# Properties predicted by machine learning for known or invented materials (not calculations)

Within ML-PBEsol, the Pd<sub>8</sub>Au<sub>2</sub>B(010) surface (No. 44) is found to have a surface energy γ of 1.7 J m⁻².
Within ML-r2SCAN+rVV10, the Cs<sub>3</sub>AlP<sub>2</sub>(10-3) surface (No. 14) is found to have a surface energy γ of 0.3 J m⁻².
The (001) surface of Na3InF6 (P21/c) was studied in ML-r2SCAN, where its surface energy γ equals 0.5 J m⁻².
Within ML-r2SCAN, the (100) face of La₂ZnNbO₆ (P2₁/c) is found to have a surface energy γ of 0.9 J m⁻².
Within ML-r2SCAN, the (103) surface of Y3GeSe2 (Immm) is found to have a surface energy γ of 0.7 J m⁻².
the ZrMo<sub>3</sub>Ga<sub>2</sub>C<sub>2</sub>(122) surface (No. 38) was studied in ML-r2SCAN, where its surface energy γ equals 2.0 J m⁻².
The (010) surface of K2CaGd2Mn3Po8 (Pc) was studied in ML-r2SCAN+rVV10, where its surface energy γ equals 0.5 J m⁻².
the TlSnS<sub>2</sub>(10-10) surface (No. 164) was studied in ML-r2SCAN+rVV10, where its surface energy γ equals 0.3 J m⁻².
Within ML-r2SCAN+D4, the (010) surface of BaAg2F4 (P-1) is found to have a surface energy γ of 0.4 J m⁻².
Within ML-r2SCAN+rVV10, the RbH(111) surface (No. 225) is found to have a surface energy γ of 0.3 J m⁻².
The (011) surface of ScZrV2O6 (P1) was studied in ML-r2SCAN+U, where its surface energy γ equals 1.6 J m⁻².
the NiPd<sub>5</sub>(001) surface (No. 123) was studied in ML-r2SCAN, where its surface energy γ equals 1.7 J m⁻².
Within ML-r2SCAN, the YIn(111) surface (No. 221) is found to have a surface energy γ of 1.0 J m⁻².
The (11-23) surface of Sm2AgRu3 (P63/mmc) was studied in ML-r2SCAN, where its surface energy γ equals 1.6 J m⁻².
Within ML-r2SCAN, the (3-11) face of KZn₃InS₅ (P1) is found to have a surface energy γ of 0.4 J m⁻².
the SnGe<sub>2</sub>O<sub>6</sub>(116) surface (No. 96) was studied in ML-r2SCAN, where its surface energy γ equals 1.2 J m⁻².
the Cs<sub>2</sub>K<sub>2</sub>InTeCl<sub>3</sub>(21-30) surface (No. 173) was studied in ML-r2SCAN+rVV10, where its surface energy γ equals 0.2 J m⁻².
Within ML-r2SCAN+rVV10, the (401) surface of Y6Te2Se (C2/m) is found to have a surface energy γ of 1.0 J m⁻².
Within ML-r2SCAN+rVV10, the (0001) surface of Ge2S3 (R-3) is found to have a surface energy γ of 0.1 J m⁻².
The (001) surface of Ca2Be3As3F (Cmce) was studied in ML-r2SCAN, where its surface energy γ equals 0.7 J m⁻².
the ScPd<sub>5</sub>Cu<sub>2</sub>(130) surface (No. 55) was studied in ML-r2SCAN, where its surface energy γ equals 1.7 J m⁻².
the Ca<sub>3</sub>GeSe<sub>4</sub>(310) surface (No. 221) was studied in ML-r2SCAN+rVV10, where its surface energy γ equals 0.6 J m⁻².
Within ML-r2SCAN, the (210) surface of Eu3GeF2 (Pnma) is found to have a surface energy γ of 0.6 J m⁻².
Within ML-r2SCAN, the In<sub>16</sub>PdTe<sub>16</sub>(100) surface (No. 217) is found to have a surface energy γ of 0.4 J m⁻².